1. monoclinic ZrTa2S6 (C2/m): ML-r²SCAN+rVV10 absorptive part ε2 of the interband dielectric function averaged from 800 to 2500 nm 4
2. monoclinic Zr2MoSb2 (Pm): ML-r²SCAN absorptive part ε2 of the interband dielectric function averaged from 800 to 2500 nm 32
3. monoclinic Ca2Cu2Ga3 (C2/m): ML-r²SCAN absorptive part ε2 of the interband dielectric function averaged from 800 to 2500 nm 35
4. Ca2Pd3Ge5 (Ibam): ML-r²SCAN absorptive part ε2 of the interband dielectric function averaged from 800 to 2500 nm 42
5. La5Sc5SiGeTe10 (P3m1): ML-r²SCAN+rVV10 absorptive part ε2 of the interband dielectric function averaged from 800 to 2500 nm 6
6. Y5As4S (I4/m): ML-r²SCAN absorptive part ε2 of the interband dielectric function averaged from 800 to 2500 nm 1
7. TiNi9Sb2 (P4/mmm): ML-r²SCAN absorptive part ε2 of the interband dielectric function averaged from 800 to 2500 nm 49
8. rhombohedral Sc3HfAl8 (R3m): ML-r²SCAN absorptive part ε2 of the interband dielectric function averaged from 800 to 2500 nm 33
9. hexagonal RuNi3Pd2 (P63/mcm): ML-r²SCAN absorptive part ε2 of the interband dielectric function averaged from 800 to 2500 nm 77
10. tetragonal SrRh2Bi2 (P4/nmm): ML-r²SCAN absorptive part ε2 of the interband dielectric function averaged from 800 to 2500 nm 33
11. orthorhombic Ir2SbSi (Pmmn): ML-r²SCAN absorptive part ε2 of the interband dielectric function averaged from 800 to 2500 nm 19
12. rhombohedral Sc4Ru2CuAg (R-3m): ML-r²SCAN absorptive part ε2 of the interband dielectric function averaged from 800 to 2500 nm 32
13. monoclinic BaCu3Sn2 (C2/m): ML-r²SCAN absorptive part ε2 of the interband dielectric function averaged from 800 to 2500 nm 27
14. cubic ScYIrGa (I-43m): ML-r²SCAN absorptive part ε2 of the interband dielectric function averaged from 800 to 2500 nm 36
15. hexagonal ScRh2Zn3 (P6/mmm): ML-r²SCAN absorptive part ε2 of the interband dielectric function averaged from 800 to 2500 nm 33
16. triclinic SrCa3La6In4Co6 (P1): ML-r²SCAN absorptive part ε2 of the interband dielectric function averaged from 800 to 2500 nm 33
17. tetragonal NbV2PtN (P4/mmm): ML-r²SCAN absorptive part ε2 of the interband dielectric function averaged from 800 to 2500 nm 34
18. tetragonal Sc4Ru3Al (P4/mmm): ML-r²SCAN absorptive part ε2 of the interband dielectric function averaged from 800 to 2500 nm 28
19. tetragonal PtInSi (P4/nmm): ML-r²SCAN absorptive part ε2 of the interband dielectric function averaged from 800 to 2500 nm 29
20. rhombohedral NiRuRhIr (R3m): ML-r²SCAN absorptive part ε2 of the interband dielectric function averaged from 800 to 2500 nm 98
21. Li2Er4Ti2RhN6 (P-3m1): ML-r²SCAN absorptive part ε2 of the interband dielectric function averaged from 800 to 2500 nm 22
22. Nb10Ga6Pd2Rh3 (P31m): ML-r²SCAN absorptive part ε2 of the interband dielectric function averaged from 800 to 2500 nm 47
23. orthorhombic CaPtAl9 (Immm): ML-r²SCAN absorptive part ε2 of the interband dielectric function averaged from 800 to 2500 nm 61
24. monoclinic ThMnAlCu4 (Pc): ML-r²SCAN absorptive part ε2 of the interband dielectric function averaged from 800 to 2500 nm 50
25. hexagonal Al5Ge3S (P63/mcm): ML-r²SCAN absorptive part ε2 of the interband dielectric function averaged from 800 to 2500 nm 20
26. orthorhombic Y4HgTe3 (Cmmm): ML-r²SCAN+rVV10 absorptive part ε2 of the interband dielectric function averaged from 800 to 2500 nm 21
27. orthorhombic WTa2C (Cmcm): ML-r²SCAN absorptive part ε2 of the interband dielectric function averaged from 800 to 2500 nm 36
28. orthorhombic CaLaNiSi (Amm2): ML-r²SCAN absorptive part ε2 of the interband dielectric function averaged from 800 to 2500 nm 28
29. Ba3Bi8Te2Pt5Rh3 (P21/m): ML-r²SCAN+rVV10 absorptive part ε2 of the interband dielectric function averaged from 800 to 2500 nm 33
30. trigonal V6MnFe2 (P-3m1): ML-r²SCAN absorptive part ε2 of the interband dielectric function averaged from 800 to 2500 nm 53
31. orthorhombic Zr2AuC (Cmcm): ML-r²SCAN absorptive part ε2 of the interband dielectric function averaged from 800 to 2500 nm 29
32. orthorhombic Mg6Ir5Cu (Pmma): ML-r²SCAN absorptive part ε2 of the interband dielectric function averaged from 800 to 2500 nm 37